Q: What does ML-r2SCAN give for Pd₄NbFe₅ (#47)?
A: The ρλ product along the best axis is 10 ×10⁻¹⁶ Ω m².

Task: estimate the ML-r2SCAN result for Sn₇AgHf₁₀ (#162).
Answer: ρλ product along the best axis 15 ×10⁻¹⁶ Ω m²